Estimates for ideal, clean interfaces

formula & functional & remark & result \\
\hline
Zr$_{2}$InN (0001) on HoTe (100) & ML-predicted r²SCAN+rVV10 & - & work of separation (WoS) 2.05 J m-2 \\
CuAu(101) on YF3(010) (β-YF3 structure) & ML-predicted r²SCAN+rVV10 & this method failed a lab check: a work of adhesion's change between two substrates & interfacial cleavage energy 0.38 J m-2 \\